Machine-learning estimates, not calculations

[ML-HSE06] beta-Si3N4 [P63/m], 1NN complex of the Si monovacancy with the Be-on-Si substitution (remark: shallow levels aren't counted): transition level above valence band (0/-1) = 1.27 eV
[ML-predicted HSE06] HfZrO4 [Pc], substitutional Ti on the Hf sublattice paired with W substituting for Zr, an ordered alloy (remark: shallow levels aren't counted): transition level above valence band (-2/-4) = 5.15 eV
[ML-HSE06] β-Ga2O3, Cu_i interstitial beside tungsten substituting for gallium (remark: shallow levels aren't counted): transition level above valence band (0/-1) = 4.08 eV
[ML-HSE06] wurtzite GaN, C at an interstitial site in the first coordination shell of In occupying one Ga site (remark: shallow levels aren't counted): thermodynamic charge transition level (+2/+1) from the valence band = 1.2 eV
[estimated HSE06] 3C-GaP, complex of an Ag atom occupying a Ga site and Sb on the Ga site (remark: shallow levels aren't counted): (+1/0) level measured from the valence band maximum = 0.28 eV
[estimated HSE06] rutile GeO2, tantalum substituting for germanium beside nitrogen on the oxygen site (remark: shallow levels aren't counted): energy of the +1/0 transition above the valence band top = 1.43 eV
[ML-predicted HSE06] InGaZnO4 [P2/m], complex of Li in place of one Ga atom and a Co atom at an interstitial site, an ordered alloy (remark: shallow levels aren't counted): transition level above valence band (+2/+1) = 0.15 eV
[surrogate HSE06] bixbyite In2O3, As substituting for In next to substitutional P on the In sublattice (remark: shallow levels aren't counted): ε(+4/+2) referenced to the valence band edge = 1.67 eV
[estimated HSE06] 3C-SiC [F-43m], interstitial Fe atom directly beside substitutional B on the C site (remark: shallow levels aren't counted): transition level above valence band (+1/0) = 1.32 eV
[ML-HSE06] zinc-blende BAs, nearest-neighbour pair of a single B vacancy and the Li_B substitutional defect (remark: shallow levels aren't counted): -1/-2 ionization level above the VBM = 1.13 eV
[estimated HSE06] m-ZrO2, Sn occupying one Zr site next to substitutional N on the O site (remark: shallow levels aren't counted): E(-1/-3) − E_VBM = 4.61 eV
[estimated HSE06] α-Al2O3, As_Al substitutional defect as a nearest neighbour of Ti at a site normally held by Al (remark: shallow levels aren't counted): transition level above valence band (+2/+1) = 3.3 eV